Approximate values from a learned model for materials that may not exist.

Calculations on tetragonal BaLaCrO4 [I4mm, tetragonal] (absolute temperature 300 K) with ML-r²SCAN+U yield a lattice thermal conductivity without isotope scattering of 5.2 W m-1 K-1.
Calculations on monoclinic RaAu2SnS4 [P21/c, monoclinic] with ML-r²SCAN+D4 yield a lattice contribution to the thermal conductivity at 300 K (directional average, single isotope per element, r2SCAN + BTE) of 0.82 W m-1 K-1.
Calculations on orthorhombic ZnSc2S4 [Pnma, orthorhombic] (temperature: 300) with ML-r²SCAN yield a lattice contribution to the thermal conductivity at 300 K (directional average, single isotope per element, r2SCAN + BTE) of 5.7 W m-1 K-1.
With ML-r²SCAN+rVV10, we obtain for monoclinic BaSr2MnTe4 [Cc, monoclinic] (absolute temperature 300 K) a lattice thermal conductivity without isotope scattering of 1.14 W m-1 K-1.